Approximate values from a learned model for materials that may not exist (not first-principles results).

1. CaLaPd2Pt6B2 in P6/mmm: ML-r2SCAN plasma frequency 3.80 eV